Estimated by a model fitted to DFT

estimated r2SCAN+rVV10 predicts that I4/mcm Co2B(110) on P4/mmm MnIr(101) has a work of separation per unit area of 4.3 J m-2. estimated r2SCAN+rVV10 predicts that NbSi2 (10-10)/CuTe (001) has a work of separation per unit area of 1.2 J m-2. estimated r2SCAN+rVV10 predicts that Re (0001)/CuSbS2 (001) (remark: this method failed a lab check: work of separation) has a work of separation per unit area of 2.5 J m-2. estimated r2SCAN+rVV10 gives Fm-3m ErAs(100) on Fm-3m Na2S(111) (remark: this method failed a lab check: work of separation) a work of separation per unit area of 0.5 J m-2. estimated r2SCAN+rVV10 gives Pm-3m LiTl(100) on P21/c Ag2SiS3(001) (remark: this method failed a lab check: work of separation) a work of separation per unit area of 1.1 J m-2. estimated r2SCAN+rVV10 predicts that Cu (100)/Li2CeP2 (0001) (remark: this method failed a lab check: work of separation) has a work of separation per unit area of 1.4 J m-2. estimated r2SCAN+rVV10 gives SrPd5 (11-21)/ScNbO4 (010) (remark: this method failed a lab check: work of separation) a work of separation per unit area of 1.2 J m-2. estimated r2SCAN+rVV10 predicts that Ir (100)/ZnAl2S4 (100) (remark: this method failed a lab check: work of separation) has a work of separation per unit area of 2.6 J m-2. estimated r2SCAN+rVV10 predicts that ScTe (10-13)/Re (0001) has a work of separation per unit area of 2.7 J m-2. estimated r2SCAN+rVV10 predicts that Ho2O2Se (01-11)/Tm2O2S (01-11) has a work of separation per unit area of 1.6 J m-2. estimated r2SCAN+rVV10 gives Cu3Sn (100)/trigonal SiO2 (10-10) (remark: this method failed a lab check: work of separation) a work of separation per unit area of 1.7 J m-2. estimated r2SCAN+rVV10 gives MnPd (001)/Ba2SnO4 (001) (remark: this method failed a lab check: work of separation) a work of separation per unit area of 1.2 J m-2.